# Learned estimates of DFT results for real and hypothetical materials (not first-principles results)

| Compound | Symmetry | System | Functional | Remark | Result |
|---|---|---|---|---|---|
| niobium-tin/indium phosphide (110) contact | - | - | ML-r²SCAN | - | interface energy 0.16 J/m² |
| film of hexagonal molybdenum phosphide (10-11) on cubic Sr3BiN (100), coincidence cell 2 | - | - | ML-r2SCAN+rVV10 with HSE06 band edges | this method failed a lab check | electron barrier 0.53 eV |
| tetragonal Cu2InO4 | I4_1/a | - | ML-r²SCAN | - | mean linear thermal expansion at 300 K 8.4 ppm/K |
| Ti9Be2B9C3 | I4mm | - | ML-r2SCAN, quasi-harmonic to first order | - | mean linear thermal expansion at 300 K by r2SCAN 5.8 10⁻⁶/K |
| orthorhombic inverse perovskite Ca3SiO | Pnma | - | ML-r²SCAN | - | electronic permittivity 13.3 |
| IrAg2Mg5 | I4/mmm | - | ML-r²SCAN | - | bulk modulus 79 GPa |
| triclinic Ag6Hg3S3Cl4F2 | P-1 | - | ML-HSE06 | - | predicted band gap 2.15 eV |
| triclinic HZO (101) [baddeleyite (-101)] on orthorhombic scandium aluminate (100) | - | - | ML-r2SCAN+rVV10 with HSE06 band edges | - | valence offset (film less substrate) 0.55 eV |
| film of lead (111) on pseudobrookite-structured tantalum(V) nitride (110) | - | - | ML-r2SCAN+rVV10 | this method failed a lab check | work of separation 0.66 J/m² |
| (001)-oriented monoclinic Y3MnGa3 surface | C2/m | - | ML-r²SCAN | - | work function 3.40 eV |
| orthorhombic CaYCuO2S | Cmcm | vacancy-mediated Cu self-diffusion, ion charge: 1, path: the easiest | ML-HSE06 on a learned potential's paths | - | migration barrier 0.53 eV |
| TiSn2Cu | I4/mmm | (114) surface | ML-r²SCAN | - | work function 4.33 eV |
| Li in the Ir matrix (T = 500 K) | - | - | ML-r²SCAN | - | free energy of segregation to grain boundaries -0.38 eV |
| glassy Sn0.69Al0.18Zn0.13O1.78 | - | - | ML-r²SCAN | a learned potential made the glass | static dielectric constant 13.8 |
| MgTa gate electrode on a-HfO2, with 7 O/nm² at the interface | - | - | ML-r²SCAN | a learned potential made the glass; this method failed a lab check | effective work function 3.38 eV |
| titanium dioxide (101) (P4_2/mnm) on a hexagonal titanium (0001) substrate, coincidence cell 3 | - | - | ML-r2SCAN+rVV10 | this method failed a lab check | work of separation 3.98 J/m² |
| orthorhombic Ca4Nb6Cd2O21 | Pnnm | - | ML-r²SCAN | - | mean lattice thermal conductivity with one isotope of each element at 300 K by the Boltzmann equation in r2SCAN 2.13 W/(m K) |
| cubic ordered Mg0.25Cd0.75Te | P-43m | - | ML-r²SCAN | - | bulk modulus 39.3 GPa |
| monoclinic Th2Sc3Fe3Si9B6 | P2_1/m | vacancy-mediated B self-diffusion, path: the easiest | ML-r2SCAN on a learned potential's paths | - | migration barrier 2.33 eV |
| rhombohedral Rb8Ca6Lu6PtS7O42 | R-3 | - | ML-r2SCAN, quasi-harmonic to first order | - | mean linear thermal expansion at 300 K by r2SCAN 10.7 10⁻⁶/K |
| rhombohedral IrSiP3O11 | R-3c | - | ML-r²SCAN | without LO-TO splitting | top optical phonon 1291 cm⁻¹ |
| monoclinic CsHgTe | C2/m | Hg_Te, at the defect's most favorable μ limit | ML-r2SCAN+rVV10 with HSE06 band edges | further charges may be stable | formation energy with Fermi level in mid gap 1.02 eV |
| cubic ThRh3 (100) on a cubic gadolinium titanate (110) substrate | - | - | ML-r2SCAN+rVV10 | this method failed a lab check | work of separation 1.46 J/m² |
| glassy Bi0.5B0.27La0.23O1.5 | - | - | ML-r2SCAN+rVV10 | a learned potential made the glass | formation energy -2.23 eV/atom |
| tetragonal Cu2MnI4 | P-42m | - | ML-r2SCAN+U+rVV10 and HSE06 | - | electronic permittivity 4.48 |
| hexagonal Zn | P6_3/mmc | dilute Cu impurity | ML-r²SCAN | - | heat of solution from its element 0.15 eV |
| amorphous SiO2/HfO2 stack with an oxide layer whose cations are 75% gallium and 25% europium | - | - | ML-r²SCAN | a learned potential made the glass; this method failed a lab check; the HfO2 is largely crystalline | threshold shift -0.046 V |
| titanium diboride/In2AsP (001) contact | - | - | ML-r2SCAN with HSE06 band edges | this method failed a lab check | electron barrier -0.04 eV |
| tetragonal TiZn6Ir | P4/mmm | - | ML-r²SCAN | - | shear modulus 53 GPa |
| monoclinic SrBiF7 | P2_1/m | - | ML-HSE06 | - | predicted band gap 4.19 eV |
| trigonal HgS | P3_221 | Ni_Hg | ML-r2SCAN+rVV10 with HSE06 band edges | further charges may be stable | transition level above valence band (0/-1) 1.87 eV |
| PaAlInBrO5 | P-421c | - | ML-r2SCAN+rVV10 | - | mean electron mass 11.6 electron masses |